Keep in mind that the ML-estimated Vickers hardness H_V of Ca1 Cu1 Dy1 Te3 is 2.36 GPa.